At the ML-DFT (r2SCAN) level, a neutral Co vacancy defect (VCo) in Co3 Fe1 N4 [I-42m, tetragonal] (cobalt-rich environment) shows a defect formation enthalpy ΔH_f of 2.15 eV.
According to ML-DFT (r2SCAN), Ge1 Hf3 Si5 [Cmcm, orthorhombic] has a formation enthalpy of -0.54 eV atom⁻¹.
According to ML-DFT (r2SCAN), ScMgPd4Ga2 [P4/mmm] has an unscreened plasma frequency of 5.83 eV.
According to ML-r²SCAN+U and HSE06, Ba1 Ca1 Ge2 O5 [Ibam, orthorhombic] has a static dielectric constant κ of 12.5.